Estimates for ideal, clean interfaces

Within ML-estimated r2SCAN+rVV10, a NiAl(110) coating on BN(0001) (layered boron nitride structure) (remark: this method failed its lab check) is found to have an interface separation energy of 0.32 J/m².

IrO2(100) [P4_2/mnm] on ZnSe2(110) [Pa-3] was studied in ML-estimated r2SCAN+rVV10 (remark: this method failed a lab check: work of separation), where its work of separation per unit area equals 1.59 J/m².

Zr5Ge3(0001) [P6_3/mcm] on Ir(111) [Fm-3m] was studied in ML-estimated r2SCAN+rVV10, where its work of separation per unit area equals 4.35 J/m².

Pm-3m RuAl(110) on Fd-3m LaNi2(111) was studied in ML-estimated r2SCAN+rVV10, where its work of separation per unit area equals 2.97 J/m².

Cu2HgSiSe4(010) [Pmn2_1] on Se(10-10) [P3_121] was studied in ML-estimated r2SCAN+rVV10, where its work of separation per unit area equals 0.21 J/m².

Within ML-estimated r2SCAN+rVV10, Ti3Ge(110) [I-4] on Na3As(0001) [P6_3/mmc] (remark: this method failed a lab check: work of separation) is found to have a work of separation per unit area of 0.91 J/m².

MoO2(101) [P4_2/mnm] on AlN(11-20) [P6_3mc] was studied in ML-estimated r2SCAN+rVV10 (remark: this method failed a lab check: work of separation), where its work of separation per unit area equals 3.27 J/m².

TiO2(110) [P4_2/mnm] on KHgF3(110) [Pm-3m] was studied in ML-estimated r2SCAN+rVV10, where its work of separation per unit area equals 1.31 J/m².

P21212 Pd7Se4(010) on P-6m2 WN(10-10) was studied in ML-estimated r2SCAN+rVV10, where its work of separation per unit area equals 1.39 J/m².

Within ML-estimated r2SCAN+rVV10, MoO2(10-1) [P2_1/c] on YScO3(110) [Pnma] (remark: this method failed a lab check: work of separation) is found to have a work of separation per unit area of 2.01 J/m².

Within ML-estimated r2SCAN+rVV10, PtIn2(110) [Fm-3m] on La2SiO5(010) [P2_1/c] (remark: this method failed a lab check: work of separation) is found to have a work of separation per unit area of 0.8 J/m².

Within ML-estimated r2SCAN+rVV10, SrSn(010) [Cmcm] on Co2Si(101) [Pnma] is found to have a work of separation per unit area of 1.83 J/m².

a CuPd(110) coating on BaO-ended BaSnO3(001) (cubic perovskite type) was studied in ML-estimated r2SCAN+rVV10 (remark: this method failed a lab check: a work of adhesion's change between two substrates), where its interface separation energy equals 0.9 J/m².

Within ML-estimated r2SCAN+rVV10, a Ce(001) coating on Mo-ended SrMoO3(001) (cubic perovskite type) (remark: this method has passed no lab check, and failed one on pairs that react) is found to have an interface separation energy of 2.86 J/m².

Pm-3m BaNbO3(100) on P-3m1 Ni2In3(01-11) was studied in ML-estimated r2SCAN+rVV10, where its work of separation per unit area equals 1.29 J/m².

Within ML-estimated r2SCAN+rVV10, Cu2MgSiS4(010) [Pmn2_1] on CaO(100) [Fm-3m] is found to have a work of separation per unit area of 0.41 J/m².

Within ML-estimated r2SCAN+rVV10, I-42m NiSi3P4(100) on Pm-3m TlCl(100) is found to have a work of separation per unit area of 0.27 J/m².

Within ML-estimated r2SCAN+rVV10, V3Sb(100) [Pm-3n] on TiGa3(001) [I4/mmm] is found to have a work of separation per unit area of 3.18 J/m².

Within ML-estimated r2SCAN+rVV10, NbSi2(0001) [P6_222] on ThCl4(101) [I4_1/amd] (remark: this method failed a lab check: work of separation) is found to have a work of separation per unit area of 0.67 J/m².

TiAl3(112) [I4/mmm] on Si2N2O(110) [Cmc2_1] was studied in ML-estimated r2SCAN+rVV10 (remark: this method failed a lab check: work of separation), where its work of separation per unit area equals 2.17 J/m².

a Rh(111) coating on B-ended W2B(001) (CuAl2 type) was studied in ML-estimated r2SCAN+rVV10 (remark: this method has passed no lab check, and failed one on pairs that react), where its interface separation energy equals 4.95 J/m².

Au(100) [Fm-3m] on TiS3(001) [P2_1/m] was studied in ML-estimated r2SCAN+rVV10 (remark: this method failed a lab check: work of separation), where its work of separation per unit area equals 0.71 J/m².

MgAg(100) [Pm-3m] on TiN(100) [Fm-3m] was studied in ML-estimated r2SCAN+rVV10, where its work of separation per unit area equals 1.2 J/m².

Rh2P(111) [Fm-3m] on RuO2(101) [P4_2/mnm] was studied in ML-estimated r2SCAN+rVV10, where its work of separation per unit area equals 1.82 J/m².

Al(111) on PtSi(111) (MnP structure) was studied in ML-estimated r2SCAN+rVV10 (remark: this method has passed no lab check, and failed one on pairs that react), where its interface separation energy equals 2.51 J/m².

Within ML-estimated r2SCAN+rVV10, a Ba(110) coating on MgF2(101) (rutile type) (remark: this method failed a lab check: a work of adhesion's change between two substrates) is found to have an interface separation energy of 0.56 J/m².

Within ML-estimated r2SCAN+rVV10, Pd2B(101) [Pnnm] on GaN(11-20) [P6_3mc] (remark: this method failed a lab check: work of separation) is found to have a work of separation per unit area of 1.79 J/m².

Ta(111) [Im-3m] on BaTiO3(100) [P4mm] was studied in ML-estimated r2SCAN+rVV10 (remark: this method failed a lab check: work of separation), where its work of separation per unit area equals 2.99 J/m².

W(111) [Im-3m] on CaO2(001) [I4/mmm] was studied in ML-estimated r2SCAN+rVV10 (remark: this method failed a lab check: work of separation), where its work of separation per unit area equals 6.71 J/m².

Within ML-estimated r2SCAN+rVV10, R-3c Ni3C(10-14) on F-43m CdSe(100) (remark: this method failed a lab check: work of separation) is found to have a work of separation per unit area of 1.85 J/m².

MgB2(0001) [P6/mmm] on Mo3B2(100) [P4/mbm] was studied in ML-estimated r2SCAN+rVV10, where its work of separation per unit area equals 5.14 J/m².

Within ML-estimated r2SCAN+rVV10, B6O(01-12) [R-3m] on KF(100) [Fm-3m] is found to have a work of separation per unit area of 0.86 J/m².